Machine-learning estimates

At the ML-HSE06+SOC level, the In₀.₅Al₀.₂₅Ga₀.₂₅As/Hg₀.₃₇₅Cd₀.₃₇₅Mg₀.₂₅S₀.₆₂₅Se₀.₃₇₅ heterojunction grown on AlSb(110) (remark: this method failed a lab check) shows a conduction band discontinuity ΔE_c (positive if higher in Hg₀.₃₇₅Cd₀.₃₇₅Mg₀.₂₅S₀.₆₂₅Se₀.₃₇₅) of -0.06 eV.
At the ML-r2SCAN meta-GGA level, a-Al₇₀P₂₄Mo₆ (remark: a learned potential made the glass; the modulus is about 15% above a fully relaxed glass's) shows a tensile modulus of 100 GPa.
According to ML-r2SCAN meta-GGA, MgAgGe₂Si (Imm2) has a predicted electronic band gap of 0.00 eV.
According to ML-r2SCAN meta-GGA, the (Pd_Y + Y_Pd) defect complex in YMg₃Pd₂ (Immm) (charge: 0) has a swap energy ΔE_swap for two nearby atoms of 2.51 eV.
At the ML-DD-r2SCANH with spin-orbit coupling level, YInN₂ (Fd3̄m) shows a predicted electronic band gap of 2.58 eV.
At the ML-r2SCAN meta-GGA level, the (101̄) Pd₈AuAs₂ surface (C2/m) shows a surface energy of 1.25 J/m2.
At the ML-HSE06 hybrid DFT level, a neutral O vacancy in Ag₂MgSiO₄ (Pca2₁) (O-rich) shows a defect formation enthalpy ΔH_f of 3.99 eV.
At the ML-r2SCAN meta-GGA level, a crystalline WZrN₂/a-Al₂O₃ stack, with 4.5 interfacial O atoms per nm² (remark: a learned potential made the glass; this method failed a lab check) shows an effective gate work function φ_m,eff of 4.70 eV.
According to an ML model of a dielectric-dependent hybrid+SOC, the BaSnO₃/SrZr₀.₅Ti₀.₅O₃ heterojunction grown on CaZr₀.₅Ge₀.₅O₃(001) (remark: this method failed a lab check) has a conduction band discontinuity ΔE_c (positive if higher in SrZr₀.₅Ti₀.₅O₃) of 1.37 eV.
According to ML-r2SCAN meta-GGA, ordered Zr₀.₅Hf₀.₅PdCuIn (P4̄m2) has a predicted electronic band gap of 0.00 eV.
According to ML-r2SCAN meta-GGA, LaRh5SnP2 (P4/mmm) has a rigidity modulus of 72 GPa.
According to ML-r2SCAN+rVV10, two-layer AgGaAs₂Se₆ (remark: this method failed a lab check) has a work of adhesion of 0.278 J/m2.